# Output of a DFT surrogate for possibly hypothetical materials

formula; symmetry; functional; conduction-band effective mass [mₑ]
Ba2PbAs2O8; #166; ML-r2SCAN; 0.81
Bi2Sn2KCs; #156; ML-r²SCAN+rVV10; 0.193
Sc4Sr4Ge5O18; #50; ML-r2SCAN; 1.51
VTaSr2O6; #87; ML-r²SCAN+U; 0.81
HfSr7N6; #60; ML-r2SCAN; 0.37
C14H12RuN2O6; #15; ML-r²SCAN+rVV10; 6.2
CoBi14Br16; #2; ML-r²SCAN+rVV10; 3.2
TiCuBi2O6; #14; ML-r2SCAN; 5.4